Surrogate-model predictions

ML-r²SCAN+rVV10 run on Ge(100) on top of Sb2AsS2(20-1) finished: interface separation energy = 0.6 J/m²
ML-r²SCAN+rVV10 run on LaZn(110) on top of Ca2Ge(011) (remark: this method failed a lab check: work of separation) finished: interface separation energy = 1.3 J/m²
ML-r²SCAN+rVV10 run on ZrTe(10-11) on top of CdCN2(01-12) (remark: this method failed a lab check: work of separation) finished: interface separation energy = 1.6 J/m²
ML-r²SCAN+rVV10 run on P63/mmc Zr(0001) on P6/mmm BaAg5(10-10) finished: interface separation energy = 2.5 J/m²
ML-r²SCAN+rVV10 run on TaAs(101) on top of RbCaF3(110) (remark: this method failed a lab check: work of separation) finished: interface separation energy = 1 J/m²
ML-r²SCAN+rVV10 run on TiSi2(010) [Cmcm] on top of BaTiF6(01-12) (remark: this method failed a lab check: work of separation) finished: interface separation energy = 1 J/m²
ML-r²SCAN+rVV10 run on ruthenium diboride-type RuB2(110)–Pt(001) interface (remark: this method has passed no lab check, and failed one on pairs that react) finished: work of interfacial separation per unit area = 4.7 J/m²
ML-r²SCAN+rVV10 run on scheelite-type CaWO4(112)–Y(0001) interface (remark: this method failed a lab check: a work of adhesion's change between two substrates) finished: work of interfacial separation per unit area = 1.8 J/m²